## BeCs2O2 (P-1)
ML-r2SCAN meta-GGA results
ion-clamped dielectric constant (r²SCAN): 2.98